# Surrogate-model predictions for known or invented materials (not calculations)

1. LaBi3S6 (space group No. 11): ML-DFT-r2SCAN hole polaron binding 51 meV